Every entry in this file is a machine-learned estimate of what the listed functional would return, not a calculated or measured result. Some random noise has been added.

In the case of the complex formed when an interstitial vanadium atom joins a vacant site bordered by one In in substitutional positions in diamond-cubic germanium (remark: all defects neutral), the binding energy of the added interstitial from ML-HSE is about 2.5 eV.
When Hf on Si's site next to Zr on Si's site in diamond cubic Si (Fd-3m) is treated with ML-HSE, the binding energy (positive if they attract) (between neutral defects) is about 2.4 eV.
For a system consisting of Na on Si's site next to Sn on Si's site in diamond cubic Si (Fd-3m), the ML-HSE binding energy E$_{b}$ (neutral defects, positive = bound) is about 0.8 eV.
Based on ML-HSE, the overall binding energy for a cluster of two Te and two S substituted next to a vacancy in diamond cubic Si (Fd-3m) (remark: all defects neutral) is estimated at 11.06 eV.
In the case of a defect pair of N in an interstitial position and substitutional Y (Nᵢ–Y_Ge) in diamond-cubic Ge (Fd3̄m, No. 227), the binding energy of the complex (isolated defects minus complex) for neutral pair from neutral constituents from ML-HSE is about 1.93 eV.
In the case of H at an interstitial site complexed with Cr at an interstitial site in α-germanium, the binding energy Eb (positive means attraction) for neutral defects from ML-HSE is about 1.8 eV.
For a Sb–Re defect pair (Sb_Si–Re_Si) in Si-I, ML-HSE gives the association energy (neutral defects, energy released on pairing) as 1.6 eV.
Note that the ML-HSE binding energy of the complex (neutral defects, energy cost of separating the pair) for As on Ge's site next to interstitial Ta in diamond-cubic Ge (Fd-3m) is about 0.4 eV.
In ML-HSE, the binding energy for neutral defects (positive if bound) associated with Cu on Si's site next to P on Si's site in zinc-blende SiGe (F-43m, an ordered alloy) is about 1.3 eV.
For an interstitial lithium atom complexed with an interstitial chromium atom in zinc-blende Si0.5Ge0.5 (long-range-ordered alloy), we find the ML-HSE binding energy of the complex for neutral pair from neutral constituents (isolated defects minus complex) to be 0.7 eV.
With ML-HSE, the complex binding energy for neutral pair from neutral constituents (energy released on pairing) for a complex of a Ta interstitial and Nb on a lattice site in α-Ge is 1.85 eV.
[ML-HSE] The association energy (neutral pair from neutral constituents, energy released on pairing) for a pair made of Sb at the Ge position and interstitial Zr (Sb_Ge–Zr_i) in zinc-blende SiGe (ordered mixed crystal) is about 0.30 eV.
The ML-HSE functional places the interstitial trapping energy (energy before capture minus energy after, neutral charge states throughout) for the defect in silicon-I made by adding Ta at an interstitial site to the vacancy-dopant cluster B3V at about 4.6 eV.
The incremental binding energy (separate cluster and interstitial minus the combined complex, all neutral) for an extra Mo atom between lattice sites attached to a vacancy whose nearest neighbours include one Zn in diamond cubic Si (Fd-3m), according to ML-HSE, is 2.5 eV.
This section concerns the vacancy-dopant cluster Sb4V in diamond-cubic Ge (Fd-3m) after capturing the Ru interstitial, whose trapping energy (energy released when the neutral cluster binds one more neutral interstitial) in ML-HSE is 1.9 eV.
Checked the ML-HSE Eb (neutral pair from neutral constituents, positive if bound) for interstitial Co next to interstitial Mn in zinc-blende SiGe (F-43m, an ordered alloy) and got 1.12 eV.
